These calculated values have been blurred a little, so none is exact.

Q: What is the approximate r2SCAN meta-GGA work of separation W_sep without relaxation for the interface between crystalline Ta₃VN₄ and a-ZrO₂, with 4.5 interfacial O atoms per nm² (remark: a learned potential made the glass)? A: 4.56 J/m².
For monolayer WSe2 on Fe(100), we find the approximate r²SCAN+rVV10 ideal work of separation (unrelaxed) to be 1.02 J/m².
The table lists the approximate r²SCAN+rVV10 ideal work of separation (unrelaxed) for the Cu(111)–single-layer BiOBr interface as about 0.89 J/m².
The work of separation W_sep without relaxation that approximate r2SCAN meta-GGA assigns to the interface between Mn and a-SiO₂ (remark: a learned potential made the glass) is 1.4 J/m².
As for the interface between crystalline Zr₃TaN₄ and a-Al₂O₃, with 4.5 interfacial O atoms per nm² (remark: a learned potential made the glass), the work of separation W_sep without relaxation with approximate r2SCAN meta-GGA comes out at 3.74 J/m².
Method: approximate r²SCAN+rVV10; property: ideal work of separation (unrelaxed); structure: the W(110)–single-layer TiS₃ interface (remark: the sheet didn't stay whole); value: 5.4 J/m².
The short answer is that the approximate r2SCAN meta-GGA work of separation W_sep without relaxation for the interface between crystalline NbC and a-HfO₂, with 4.5 interfacial O atoms per nm² (remark: a learned potential made the glass) is 3.00 J/m².
Applied to the Td-MoTe₂–single-layer ZrSe₂ interface, approximate r²SCAN+rVV10 gives the ideal work of separation (unrelaxed) as about 0.21 J/m².
Approximate r2SCAN meta-GGA work of separation W_sep without relaxation for W3Re on amorphous Al2O3 (remark: a learned potential made the glass): 2.28 J/m².
Method: approximate r2SCAN meta-GGA; property: work of separation W_sep without relaxation; structure: crystalline TiWC2 on amorphous HfO2 with 2 O/nm² between them (remark: a learned potential made the glass); value: about 4.09 J/m².
Checked the approximate r²SCAN+rVV10 ideal work of separation (unrelaxed) for the Ni(111)–single-layer MoTe₂ interface and got 1.0 J/m².
